{"formula": "Ba2As3PIr2Ru2", "sg": "I-4m2", "xc": "ML-r²SCAN", "C13 [GPa]": 58}